Learned estimates of DFT results (not first-principles results):

When tetragonal Cu3SiSe4 (space group I-42m, #121) is calculated with ML-r²SCAN, the resistivity at 300 K is 45.7 μΩ cm.
When tetragonal KMgIn2SbP2 (space group I-42d, #122) is calculated with ML-r2SCAN+rVV10, the bulk modulus is 42.1 GPa.
We ran ML-r²SCAN on monoclinic Ni3Pt4Co2 (space group C2/m, #12) and found that its energy of formation is -0.10 eV per atom.
When Sr3Ge9P36C (space group R3m) is calculated with ML-r²SCAN, the static permittivity is 14.6.
We ran ML-HSE on orthorhombic Sr2ZnPbS5 (space group Cmc2_1, #36) and found that its electronic permittivity is 6.59.
We ran ML-r2SCAN+U on monoclinic SbCuNi2O6 (space group Cm, #8) and found that its hole mass is 4.2 m_e.
We ran ML-r2SCAN+rVV10 on the cubic cadmium selenide (110)/cubic SrPd2(100) interface (remark: this method failed a lab check) and found that its work of separation is 1.55 J/m².
When monoclinic Ge8Al2Ga (space group C2/m, #12) is calculated with ML-r²SCAN, the energy of formation is 0.00 eV per atom.
When monoclinic Ca2AcLu5Ru3O18 (space group C2/m, #12) is calculated with ML-r²SCAN, the bulk modulus is 166 GPa.
When triclinic NSe2 (space group P1, #1) is calculated with ML-r2SCAN and r2SCAN+rVV10, the static permittivity is 5.80.
We ran ML-r²SCAN on V3Pt in contact with zinc oxide (0001) and found that its interface energy is -0.64 J/m².
We ran ML-r²SCAN on Sc3GaAl2 (space group P4/mmm) and found that its shear modulus is 43.8 GPa.
We ran ML-HSE on Mg5AlSi2Bi2N9 (space group P-1) and found that its electronic permittivity is 5.36.
We ran ML-r²SCAN on Lu2MoO6 (space group C2/c) and found that its mean linear thermal expansion at 300 K is 9.2 ppm/K.
When Hg and Zn on each other's sites in cubic SmScHgZn (space group F-43m, #216) (charge: 0) is calculated with ML-r²SCAN, the energy to exchange two nearby atoms is -0.06 eV.
When the rhombohedral SbTl2(0001) surface (space group R-3m, #166) is calculated with ML-r2SCAN+D4, the work function is 3.60 eV.
When the hexagonal YCu5(10-10)/tetragonal zinc silicon arsenide (110) interface is calculated with ML-r2SCAN+rVV10 with HSE06 band edges (remark: this method failed a lab check), the electron barrier is 0.93 eV.
We ran ML-r²SCAN on a-Si0.56Zr0.37Y0.07O1.96 (remark: a learned potential made the glass) and found that its static dielectric constant is 9.4.
When amorphous As23Sb25Si7Te45 is calculated with ML-HSE (remark: a learned potential made the glass), the predicted gap without tail states is 1.35 eV.
When a dilute Ti solute in cubic W (space group Im-3m, #229) is calculated with ML-r²SCAN, the heat of solution from its element is -0.75 eV.
When Mn2Ni5Pt (space group Pbam) is calculated with ML-r²SCAN, the plasma frequency is 5.26 eV.
We ran ML-r²SCAN on the (0001) surface of ThRuGaH2 (space group P63/mmc) and found that its surface energy is 1.35 J/m².
When monoclinic Hg2OBr2 (space group P2_1/c, #14) is calculated with ML-r2SCAN+D4, the energy of formation is -0.51 eV per atom.
We ran ML-r2SCAN+rVV10 on the orthorhombic S3AsSe4(010) surface (space group Pmn2_1, #31) and found that its surface energy is 0.17 J/m².